Rough figures, taken from calculations and perturbed at random.

Property: Wad (unrelaxed); system: single-layer MoS2 in contact with Mg(0001); approximate r2SCAN+rVV10 value: about 0.75 J/m^2.
Density functional theory with approximate r2SCAN+rVV10 with HSE06 band edges puts the band offset VBM(film) − VBM(substrate) for P2_12_12_1 Ag2GeO3(010)/Cmc2_1 Si2N2O(110) at about 0.86 eV.
The approximate PBE0 functional places the acceptor level (0/-) above Ev for the (Hf_{Si} + Hf_{Si}) complex in beta-trisilicon tetranitride at about 5.07 eV.
The approximate HSE data give the pair binding energy (> 0 is attractive) for (La_{Hf}-H_{i})^{+} from La_{Hf}^{0} + H_{i}^{+} for the (La_{Hf} + H_{i}) complex in ordered Hf0.5Zr0.5O2 (#7, ordered mixed crystal) as about -0.1 eV.
For monolayer PbI2 stacked on monolayer SnS, we find the approximate r2SCAN+rVV10 with HSE06 band edges band offset CBM(top layer) − CBM(bottom layer) to be -0.87 eV.
Q: What is the approximate HSE segregation energy from bulk InP for nitrogen substituted for arsenic or phosphorus at the interface between In0.5Ga0.5As and the InP(001) substrate (areal density 1.43 × 10¹⁴ cm⁻²)? A: 0.0 eV.
The approximate r²SCAN activation barrier for 3D migration (upper bound) for indium hopping between interstitial positions in θ-aluminum(III) oxide (triply positive) (remark: The r2SCAN search in the smaller supercell gave a path whose top lies 0.5 eV above this path's highest saddle in that same cell; In r2SCAN a form with the displaced host atom further from the guest, or the host further rearranged, lies up to 0.5 eV below the lowest compact form; The r2SCAN search in 100 sites also met a path whose top is at only about 0.8 eV) is about 1.67 eV.
The 3D migration energy barrier Em obtained with approximate HSE for tungsten hopping between interstitial positions in zinc-blende boron nitride (doubly positive) is about 2.48 eV.
For a Ru (10-11) grain boundary with co-segregated N (interstitial position 2) and C (interstitial position 3), we find the approximate r²SCAN GB segregation energy E_seg per defect to be -0.5 eV.
The short answer is that the approximate HSE transition level (4+/2+) above Ev for the (N_{O} + V_{O}) complex in cubic yttrium sesquioxide (#206) is 1.7 eV.
The short answer is that the approximate r²SCAN minimum computed energy of the pair at 3.61 Å relative to the pair at its shortest separation (total charge -4) for the (Be_{B} + V_{B}) complex in c-boron nitride (remark: Be_B–v_B(-4) may not be converged; Be_B–v_B can rearrange into a lower defect) is about -0.94 eV.
For cadmium substituted for aluminum or gallium at the interface between Al0.5Ga0.5As and the GaAs(001) substrate (areal density 1.56 × 10¹⁴ cm⁻²), the approximate r²SCAN segregation energy from bulk Al0.5Ga0.5As is -0.05 eV.
